# Estimates from a network trained on simulations for materials that may not exist

formula  space group  case  theory  result
SrMn$_2$O$_4$  Pmmn, #59  -  ML-r2SCAN+U  m*$_h$,∥c 5.4 m₀
Ca$_4$MgGa$_2$Si$_3$O$_{14}$  P1, #1  -  ML-HSE06  below-bandgap Fresnel reflectance 0.0644
PbS2  Pa-3  -  ML-r2SCAN+rVV10 and r2SCAN  ⟨ħω_LO⟩ 21.8 meV
La$_2$TiVB$_8$  P3m1, #156  -  ML-r²SCAN  intensity reflection coefficient at 633 nm 51.2 %
C$_{20}$H$_{20}$N$_2$O$_8$Zn  P$\bar{1}$, #2  -  ML-r2SCAN+rVV10 shifted to the HSE06 gap  optical birefringence (λ → ∞) 0.44
Bi$_2$AsP  Pm, #6  -  ML-r2SCAN+rVV10  plasma frequency along the direction where it is lowest 0.94 eV
BaNi$_2$P$_2$  I4/mmm, #139  -  ML-r²SCAN  44 component of the elastic stiffness tensor in Voigt notation 43.9 GPa
nickel(II) niobate (NiNb$_2$O$_6$)  P4$_2$/mnm, #136  (110) face, from the bulk band edges  ML-HSE06  EA 4.70 eV
Sc$_4$PSbTe$_2$  P2/m, #10  -  ML-r2SCAN+rVV10  universal anisotropy index A^U 0.63
RhIrZn$_4$Si$_2$  P$\bar{6}$m2, #187  -  ML-r²SCAN  bulk resistivity times mean free path along the axis where the product is largest 123 ×10⁻¹⁶ Ω m²
ScV2Ga4  I4/mmm  -  ML-r²SCAN  universal anisotropy index A^U 0.32
Mg$_2$AgGa$_3$  Pmm2, #25  -  ML-r²SCAN  K/G 3.46
ZnPtCrO$_3$  P$\bar{6}$2m, #189  -  ML-r2SCAN+U  F$_{vib}$(600 K) -55 meV/atom
Zn$_2$Pd$_3$P  Cmmm, #65  -  ML-r²SCAN  T$_{Debye}$ 248 K
Hf4Mg8Zr3GeO24  Fm-3m  -  ML-r²SCAN  predicted minimum direct band gap 4.58 eV
AgPtCuGe  F$\bar{4}$3m, #216  -  ML-r²SCAN  cohesive energy E$_c$ including the spin-orbit interaction 3.97 eV/atom
Ca$_6$Ga$_9$Cu$_4$P$_4$Au  Pmmn, #59  -  ML-r²SCAN  imaginary part of the dielectric function at 633 nm 17.3
LiGa$_2$F$_6$  P4$_2$nm, #102  -  ML-r2SCAN+U and HSE06  max. energy harvesting FoM 0.83 GPa
CaSn(SeO4)3  R3c  -  ML-r²SCAN  Frohlich constant for electrons 2.47
V3Cr2Mn  P4/mmm  -  ML-r²SCAN  intensity reflection coefficient at 450 nm 56.4 %
Y$_6$PS$_5$  C2/m, #12  -  ML-r²SCAN  volume per atom 21.3 Å³/atom
I$_2$Co$_3$Ge  P$\bar{3}$m1, #164  -  ML-r²SCAN  daylight transmittance of a 10 nm film 35.2 %
In$_4$SnBiSe$_2$  P2/m, #10  -  ML-r2SCAN+rVV10  formation energy per atom including spin-orbit coupling -0.27 eV/atom
KBiS2  P21/c  -  ML-r2SCAN+rVV10 and r2SCAN  Frohlich coupling strength for holes 3.00
ScCuSnS$_3$  Ama2, #40  -  ML-r²SCAN  electron effective mass along c 1.08 m₀
Ba$_4$Al$_2$In$_3$Sn$_2$Au$_2$  P3m1, #156  -  ML-r²SCAN  13 component of the elastic stiffness tensor in Voigt notation 22 GPa
Zn7In2  P-31m  -  ML-r²SCAN  fraction of incident sunlight absorbed by an opaque specimen 11.7 %
LiZnPO4  Pna21  -  ML-r²SCAN  maximum longitudinal piezoelectric voltage coefficient 56 mV m/N
CsBa2IO6  P21/c  -  ML-r2SCAN shifted to the HSE06 gap  refractive index at 589 nm 1.84
Cs$_4$HgP$_2$  R$\bar{3}$m, #166  -  ML-r2SCAN and r2SCAN+rVV10  below-bandgap Fresnel reflectance 0.144
CaAgAs(10$\bar{1}$0)/CeO$_2$(111) heterojunction  -  -  ML-r2SCAN+rVV10 with HSE06 band edges  barrier height for electrons going from the substrate to the film -0.46 eV
AgGaGeTe$_4$  Pcca, #54  -  ML-r2SCAN+rVV10 and r2SCAN  m*$_{pol}$ (electron) 0.371 m₀